These notes report only estimates from a machine-learned model of what the named methods would give, not calculations or measurements. Some random noise has been added.

ML-predicted r2SCAN puts the bulk-to-interface transfer energy (dopant energy at the best interface site minus that in the semiconductor) for substitutional S at the WNi$_4$/Si(110) interface (remark: an idealized interface) at about -2.59 eV.
The ML-predicted HSE06 functional places the E$_{bind}$ for neutral defects (> 0 is attractive) for a defect pair of Ta at an interstitial site and H at an interstitial site in zincblende SiGe (compositionally ordered alloy) at about 1.6 eV.
With exchange and correlation described by ML-predicted r2SCAN, the segregation energy (final minus initial energy as the dopant leaves the semiconductor interior for the best interface site) for an interface between Zr$_5$Si$_3$ and Ge(110) containing one B atom in an interstitial position (remark: an idealized interface) is -4.4 eV.
Note on a vacancy with two Te and two Zn on neighbouring lattice sites in diamond-cubic Ge (Fd-3m, no. 227): vacancy-dopant cluster binding energy (amount by which the neutral cluster lies below all its isolated neutral parts) with ML-predicted HSE06 is 6.75 eV.
At the ML-predicted HSE06 level, the binding energy (positive if they attract) (between neutral defects) for a substitutional iron dopant neighboring a substitutional vanadium dopant in diamond-cubic germanium is 2.7 eV.
Checked the ML-predicted HSE06 pair binding energy for neutral defects (positive means attraction) for a Mn–Hf defect pair (Mn_i–Hf_i) in wurtzite GaN (P63mc) and got 1.7 eV.
Within the ML-predicted HSE06 approximation, the binding energy of the complex (neutral pair from neutral constituents, isolated defects minus complex) for Sr on Ge's site next to Y on Ge's site in zinc-blende SiGe (F-43m, an ordered alloy) takes the value 1.2 eV.
